# Learned estimates of DFT results (not simulated directly)

When Rh5SiTe5 (C2/m, monoclinic) is calculated with ML-r2SCAN+rVV10, the hyperbolic bandwidth is 0.000 eV. We ran ML-r2SCAN+U on K4Ce3PuO12 (C2/m) and found that its estimated SOC-corrected band gap is 1.41 eV. When CeYSe2 (I4/mmm, tetragonal) is calculated with ML-r²SCAN, the volume-normalized absorption cross section of a small nanosphere in water (400–700 nm) is 35.2 μm²/μm³. We ran ML-r²SCAN on Li2SnTeO6 (P-31c) and found that its speed of sound (transverse waves) is 3.09 km s⁻¹. When Pt on Cd's site in Cd3ZnS4 (P-43m) is calculated with ML-r2SCAN with HSE06 band edges (remark: further charges may be stable), the (+1/0) donor level below the conduction band is 1.49 eV. We ran ML-r²SCAN on Mg2Rh3Cu4 (C2/m, monoclinic) and found that its interband part of Im ε(ω) at a photon energy of 1 eV is 42.5. We ran ML-r²SCAN on YP2Se4 (Cmcm, orthorhombic) and found that its bulk modulus of elasticity is 38 GPa. When MoNBr3 (P-1, triclinic) is calculated with ML-r2SCAN+D4, the net magnetic moment μ is 0.000 μB per atom.